Approximate values from a learned model for known or invented materials.

[ML-r2SCAN+U] ScSiF7 (space group Imma): G-modulus = 40.1 GPa
[ML-DFT-r2SCAN] Cu3CsS2 (space group C2/m, #12): G-modulus = 20.6 GPa
[ML-DFT-r2SCAN] Ag3Cu2In2 (space group C2/m, #12): G-modulus = 27.5 GPa
[ML-DFT-r2SCAN] NiCr6Zn (space group Cmmm, #65): G-modulus = 94 GPa
[ML-DFT-r2SCAN] LaCa2Si9 (space group Cm, #8): G-modulus = 44.3 GPa
[ML-DFT-r2SCAN] In3CuLa2 (space group Pmm2, #25): G-modulus = 33.2 GPa
[ML-r2SCAN+rVV10] ZrScTlSe5 (space group Cmcm, #63): G-modulus = 18.5 GPa
[ML-DFT-PBEsol] Zn7PtCa2 (space group P-4m2, #115): G-modulus = 18.5 GPa
[ML-DFT-r2SCAN] Mg4NiCu (space group I422): G-modulus = 28.2 GPa
[ML-DFT-r2SCAN] K8SrCaMo4TcO20(AsO4) (space group P1): G-modulus = 13.5 GPa
[ML-DFT-r2SCAN] Bi3La3Ba5O18 (space group I222, #23): G-modulus = 45.9 GPa
[ML-DFT-r2SCAN] Pt14Ni6Ga36Y13 (space group P4/nmm, #129): G-modulus = 53 GPa
[ML-DFT-r2SCAN] Y7Al2CrFe2B (space group Pm): G-modulus = 30.4 GPa
[ML-r2SCAN+D4] PbAl2O4H (space group P1, #1): G-modulus = 44.9 GPa
[ML-DFT-r2SCAN] Au2Ni3Nb (space group P-3m1, #164): G-modulus = 50 GPa
[ML-DFT-r2SCAN] Tl2AlIr5 (space group Pbam, #55): G-modulus = 72 GPa